At the ML-r2SCAN with HSE06 band edges level, the CuZn/AlN(0001) metal-semiconductor junction (remark: this method failed a lab check) shows an n-type SBH of 2.40 eV.

According to ML-r2SCAN with HSE06 band edges, Ru2P on GaN(000-1) (remark: this method failed a lab check) has an n-type SBH of 1.10 eV.

According to ML-r2SCAN with HSE06 band edges, the TiSb2/InGaP2(110) metal-semiconductor junction (remark: this method failed a lab check) has an n-type SBH of 0.82 eV.

At the ML-r2SCAN with HSE06 band edges level, the Mg2Y/α-Ga2O3(0001) metal-semiconductor junction (remark: this method failed a lab check) shows an n-type SBH of -0.13 eV.

At the ML-r2SCAN with HSE06 band edges level, C49-TiSi2 on H-terminated diamond(001) (remark: this method failed a lab check) shows an n-type SBH of 4.84 eV.

At the ML-r2SCAN with HSE06 band edges level, the CuS2/AlSb(110) metal-semiconductor junction (remark: this method failed a lab check) shows an n-type SBH of 0.96 eV.

According to ML-r2SCAN with HSE06 band edges, the TaS2/CdSe(0001) metal-semiconductor junction (remark: this method failed a lab check) has an n-type SBH of 0.11 eV.

According to ML-r2SCAN with HSE06 band edges, the CuAl/CdS(10-10) metal-semiconductor junction (remark: this method failed a lab check) has an n-type SBH of 0.07 eV.

At the ML-r2SCAN with HSE06 band edges level, PtAl2 on ZnS(001) (remark: this method failed a lab check) shows an n-type SBH of 1.26 eV.

At the ML-r2SCAN with HSE06 band edges level, TiCr2 on CdSe(10-10) (remark: this method failed a lab check) shows an n-type SBH of -0.18 eV.

According to ML-r2SCAN with HSE06 band edges, the Rh2Si/c-BN(110) metal-semiconductor junction (remark: this method failed a lab check) has an n-type SBH of 2.91 eV.

At the ML-r2SCAN with HSE06 band edges level, the GdSi2/α-Ga2O3(0001) metal-semiconductor junction (remark: this method failed a lab check; 4f levels left out) shows an n-type SBH of 0.22 eV.

According to ML-r2SCAN with HSE06 band edges, the TaRh3/CdTe(001) metal-semiconductor junction (remark: this method failed a lab check) has an n-type SBH of 0.60 eV.

According to ML-r2SCAN with HSE06 band edges, TaNi2Ga on BeTe(001) (remark: this method failed a lab check) has an n-type SBH of 1.97 eV.

According to ML-r2SCAN with HSE06 band edges, the RhSn2/Ge(100) metal-semiconductor junction (remark: this method failed a lab check) has an n-type SBH of 0.66 eV.

At the ML-r2SCAN with HSE06 band edges level, the TiNi/diamond(100) metal-semiconductor junction (remark: this method failed a lab check) shows an n-type SBH of 3.91 eV.

According to ML-r2SCAN with HSE06 band edges, the VCoSi/Si(110) metal-semiconductor junction, with interfacial La (remark: this method failed a lab check) has an n-type SBH of 0.33 eV.

At the ML-r2SCAN with HSE06 band edges level, the TiFe/GaN(000-1) metal-semiconductor junction (remark: this method failed a lab check) shows an n-type SBH of 0.75 eV.

At the ML-r2SCAN with HSE06 band edges level, the Zr2Pd/BP(001) metal-semiconductor junction (remark: this method failed a lab check) shows an n-type SBH of 0.84 eV.

According to ML-r2SCAN with HSE06 band edges, the YNi/GaSb(110) metal-semiconductor junction (remark: this method failed a lab check) has an n-type SBH of 0.24 eV.

At the ML-r2SCAN with HSE06 band edges level, the Nb3Pb/CdS(000-1) metal-semiconductor junction (remark: this method failed a lab check) shows an n-type SBH of 0.48 eV.

At the ML-r2SCAN with HSE06 band edges level, the MgAg/InGaP2(001) metal-semiconductor junction (remark: this method failed a lab check) shows an n-type SBH of 0.74 eV.

At the ML-r2SCAN with HSE06 band edges level, the Nb3Te/β-Ga2O3(001) metal-semiconductor junction (remark: this method failed a lab check) shows an n-type SBH of 0.14 eV.

According to ML-r2SCAN with HSE06 band edges, the HfGe2/Si(111) metal-semiconductor junction, with interfacial Mo (remark: this method failed a lab check) has an n-type SBH of 0.42 eV.

According to ML-r2SCAN with HSE06 band edges, the PdH/AlN(10-10) metal-semiconductor junction (remark: this method failed a lab check) has an n-type SBH of 2.95 eV.

At the ML-r2SCAN with HSE06 band edges level, the ZrGa2/H-terminated diamond(100) metal-semiconductor junction (remark: this method failed a lab check) shows an n-type SBH of 4.82 eV.

According to ML-r2SCAN with HSE06 band edges, the Li/6H-SiC(0001) metal-semiconductor junction (remark: this method failed a lab check) has an n-type SBH of 0.90 eV.

At the ML-r2SCAN with HSE06 band edges level, LaSn3 on CdSe(10-10) (remark: this method failed a lab check) shows an n-type SBH of -0.37 eV.

At the ML-r2SCAN with HSE06 band edges level, the Cr/AlN(000-1) metal-semiconductor junction (remark: this method failed a lab check) shows an n-type SBH of 2.23 eV.

According to ML-r2SCAN with HSE06 band edges, the CuS2/H-terminated diamond(100) metal-semiconductor junction (remark: this method failed a lab check) has an n-type SBH of 4.91 eV.

At the ML-r2SCAN with HSE06 band edges level, the VPt2/ZnO(10-10) metal-semiconductor junction (remark: this method failed a lab check) shows an n-type SBH of -0.11 eV.

According to ML-r2SCAN with HSE06 band edges, Y2In on Ge(110) (remark: this method failed a lab check) has an n-type SBH of 0.53 eV.